Machine-learning estimates, not calculations

With ML-HSE06, we obtain for substitutional La on the Ga site paired with W on the Ga sublattice at nearest-neighbour distance in β-Ga2O3 a binding energy for all-neutral constituents of 0.1 eV.
With estimated HSE06, we obtain for a nearest-neighbor pair of S on the O site and Mn in place of one Al atom in α-Al2O3 a binding energy at E_F = the conduction band's bottom of 0.69 eV.
With surrogate HSE06, we obtain for Sc at a Si site paired with substitutional Zr on the Si sublattice in beta-Si3N4 a binding energy, neutral complex from neutral partners of 0.15 eV.
Calculations on the nearest-neighbour pair of one K atom in an interstitial position and K at an interstitial site in 3C-SiC (space group F-43m) with surrogate HSE06 yield a binding energy of the neutral pair of -0.31 eV.
Calculations on Ga substituting for Si with substitutional Fe on the Si site as its nearest neighbour in silicon with estimated HSE06 yield a neutral binding energy of 1.05 eV.
Calculations on the Cu_Ge-I_O complex in argutite (GeO2) with ML-HSE06 yield a binding energy (positive if they attract) (Cu_Ge(-2) + I_O(+1) → Cu_Ge–I_O(-1)) of 2.14 eV.
Calculations on Ge on B's site next to interstitial Be in BN (space group F-43m) with ML-HSE06 yield a binding energy, neutral complex from neutral partners of 1.6 eV.
With estimated HSE06 hybrid DFT, we obtain for substitutional carbon on the oxygen site next to interstitial vanadium in m-HfO₂ a binding energy (positive if they attract) (between neutral defects) of 3.79 eV.
With surrogate HSE06, we obtain for the Fe interstitial and Ga on the Si sublattice on neighbouring sites in α-quartz SiO2 a binding energy in the neutral charge state of 4.48 eV.
With ML-predicted HSE06, we obtain for a complex of C at an O site and S substituting for O in rhombohedral LaAlO3 (space group R-3c) a defect-pair binding energy for C_O(+6) + S_O(+2) → C_O–S_O(+8) of -0.45 eV.
Calculations on the first-neighbour pair formed by C on the N sublattice and Si occupying one N site in wurtzite GaN with ML-estimated HSE06 yield a neutral complex dissociation energy of 1.65 eV.
Calculations on one W atom in place of a host Zr atom paired with the Ti_Zr substitutional defect at nearest-neighbour distance in monoclinic ZrO2 with ML-predicted HSE06 yield a binding energy (positive if they attract) (Fermi level at mid-gap) of 0.25 eV.
Calculations on a single N atom replacing Si with Mn substituting for Si as its nearest neighbour in zinc-blende SiGe (space group F-43m) (an ordered alloy) with estimated HSE06 yield a binding energy of the 0 complex of 0.56 eV.
Calculations on N on O's site next to Ti on In's site in bixbyite In2O3 (space group Ia-3) with ML-HSE06 yield a binding energy (positive if they attract) (Fermi level at mid-gap) of -0.02 eV.
Calculations on a complex of C substituting for Al and an O_i interstitial in wurtzite AlN with ML-estimated HSE06 yield a pair binding energy at total charge -1 of 3.02 eV.
Calculations on a vacancy of As next to interstitial Li in zinc-blende GaAs (space group F-43m) with ML-predicted HSE06 yield a binding energy with the Fermi level at the valence band's top of 0.11 eV.